ML-r2SCAN gives Mg$_5$Rh$_2$Nb [I4/mmm, No. 139] an interband ε$_2$ at 1 eV of 38.9.
ML-r2SCAN gives Zr$_3$IrPd$_2$Sn$_3$ [P$\bar{6}$2m, No. 189] an interband ε$_2$ at 1 eV of 21.1.